Output of a DFT surrogate

Crystal & Space group & Case & Method & Remark & Result \\
\hline
MnFe2TiO6 & Pna21 & - & ML-r2SCAN+U & - & shear modulus 67 GPa \\
PbCsPSe4 & No. 160 & - & ML-r2SCAN+rVV10 & - & estimated band gap 1.53 eV \\
BaP8 & P-1 & Si on P's site & ML-r2SCAN with HSE06 band edges & further charges may be stable & transition level above valence band (+1/0) 0.31 eV \\
interface between AuCu and InP(001) & - & - & ML-r2SCAN & - & interface energy 0.65 J/m² \\